formula	space group	system	functional	ΔEf [eV]
HfZr2Ga4C6	R-3m	V_C (q = 0), C-rich	ML-r2SCAN	-0.25
SrZn2InGa	Imm2	V_Ga (q = 0), Ga-rich	ML-r2SCAN	1.29
Ca2MgCdP2O	P2/m	V_O (q = 0), O-rich	ML-r2SCAN	6.52
Cu2MgSiTe3Se	Cm	V_Cu (q = 0), Cu-rich	ML-r2SCAN+rVV10	0.13
Cd8Ga7SbP8S8	P1	V_Sb (q = 0), Sb-rich	ML-r2SCAN+rVV10	1.21
TiIr7O16	Immm	V_O (q = 0), O-rich	ML-r2SCAN	3.57
Zr2Bi6Pb2C3O21	Cmc21	neutral Bi vacancy, Bi-rich	ML-r2SCAN	5.44
Y2TiO5	Pnma	V_Ti (q = 0), Ti-rich	ML-r2SCAN	14.26